formula & space group & method & result \\
\hline
Cu$_{2}$PrCa$_{2}$SmO$_{7}$ & P4/mmm & ML-DFT (r2SCAN) & ΔE to next VB (same spin) 0.000 eV \\
Ba5SiO4Cl6 & C2/c & ML-r2SCAN+rVV10 & second-order elastic constant C$_{12}$ 30 GPa \\
KCu11Ga & C2/m & ML-DFT (r2SCAN) & 400–700 nm absorption cross section per volume of a sphere in water in the small-particle limit 23.4 μm²/μm³ \\
tetragonal Y$_{5}$GeO$_{4}$ & I4/m, #87 & ML-DFT (r2SCAN) & second-order elastic constant C$_{13}$ 64 GPa \\